# Predictions of a model fitted to DFT for known or invented materials (not first-principles results)

1. Si43Sb5Te52 glass: ML-hybrid DFT (HSE06) (remark: a learned potential made the glass) predicted band gap Eg excluding band-tail states 1.7 eV
2. La4Au4Se3O9 (#10): ML-DFT (r2SCAN) optical dielectric constant 6.5
3. ScTiN (#12): ML-DFT (r2SCAN) average linear thermal expansion coefficient at 300 K 7 ppm/°C
4. KNbGa2O6 (#31), vacancy on the K sublattice (V(K)): ML-r2SCAN with HSE06 band edges (remark: further charges may be stable) acceptor level (-1/0) above Ev 1.2 eV
5. Zn2Ge3PtS5 (#37): ML-r2SCAN+rVV10 average LTC at 300 K excluding isotope scattering, from r2SCAN Boltzmann transport calculations 5 W/m-K
6. VB2O4 (010) (#15), from the bulk band edges: ML-hybrid DFT (HSE06) ionization energy 5.3 eV
7. Pa2Pd3O8 (#12): ML-DFT (r2SCAN) shear modulus 41 GPa
8. amorphous Nb71C29 at 2.342 g/cm³: ML-r2SCAN+rVV10 (remark: a learned potential made the glass) Young's modulus 195 GPa
9. Zr2Ta9Al4 (R-3), (10-17) surface: ML-DFT (r2SCAN) electron work function 3.9 eV
10. CrNb2O6 (C2/c): ML-r2SCAN+U bulk modulus B0 114 GPa
11. Cs4K3FrBr8 (#166): ML-r2SCAN+rVV10 effective mass of holes 4 m0
12. K3RbBa4Nd4Te12 (#148): ML-r2SCAN+rVV10 me* 0.6 m0